compound, symmetry, method, total infrared intensity [km/mol]
Al1 F1 O1, #59, ML-r2SCAN+rVV10 and r2SCAN, 1594
YAg(CrO4)2, P21/m, ML-r²SCAN, 9141